| crystal | symmetry | case | theory | remark | result |
|---|---|---|---|---|---|
| hexagonal beryllium boride BeB2 | No. 194 | - | ML-r2SCAN | - | resistivity at 300 K 10 μΩ cm |
| β-Ta2N (11-2-1) grown on rhombohedral KLaO2 (0001) | - | - | ML-r2SCAN+rVV10 | this method failed a lab check | work of separation 0.4 J/m² |
| hexagonal silver potassium aluminum oxide AgKAl2O4 | No. 187 | vacant potassium site | ML-r2SCAN with HSE06 band edges | further charges may be stable | transition level above valence band (0/-1) 0.5 eV |
| I4/mmm Ca4Bi2O(001) on Fd-3m C(111), fit 3 | - | - | ML-r2SCAN+rVV10 | this method failed a lab check | work of separation 2.3 J/m² |
| monoclinic Ba3CaGa4Br4O8 | No. 9 | - | ML-r2SCAN | - | electronic permittivity by r2SCAN 3.3 |
| LaFe3(BO3)4 | R32 | - | ML-r2SCAN | - | static dielectric constant 17 |
| rhombohedral yttrium magnesium chromium sulfide Y3Mg2CrS8 | No. 166 | - | ML-r2SCAN | - | bulk modulus 70 GPa |
| monoclinic magnesium scandium fluoride MgSc2F8 | No. 12 | - | ML-HSE06 | - | electronic permittivity 2.3 |